These calculated values have been blurred a little, so none is exact

When a substitutional nitrogen impurity at the oxygen site paired with a substitutional gallium impurity at the hafnium site in ordered Hf₀.₅Zr₀.₅O₂ (Pc) (alloy with ordered site occupancy) is calculated with approximate DFT-HSE06, the binding energy (Ga_Hf[-] + N_O[3+] ⇌ (Ga_Hf–N_O)[2+], positive = bound) is 1.29 eV.